1. Re$_4$OsC [#67], (101)-oriented surface: ML-r²SCAN electron work function 4.98 eV
2. BaPb$_{15}$Se$_{16}$ [#229], at 300 K: ML-r2SCAN+rVV10 isotopically pure lattice thermal conductivity 1.01 W/mK